Machine-learning estimates, not calculations

When Br on O's site next to Ca on Hf's site in Hf0.5Zr0.5O2 in hafnia's polar orthorhombic form, with Hf and Zr in alternate (001) planes is calculated with surrogate HSE06 (remark: shallow levels aren't counted), the transition level below conduction band (+1/-1) is 4.25 eV. We ran surrogate HSE06 on a complex of Si on the Zr sublattice and W at a site normally held by Zr at nearest-neighbour separation in monoclinic ZrO2 and found that its binding energy, neutral complex from neutral partners is 0.13 eV.